These calculated values have been blurred a little, so none is exact

baddeleyite-type HfO2, sulfur-copper pair (S_O–Cu_i) by approximate HSE06 hybrid DFT (remark: S_O–Cu_i(+6) may not be converged; a level of S_O–Cu_i may be missing) -> transition level above valence band (+6/+4) 0.76 eV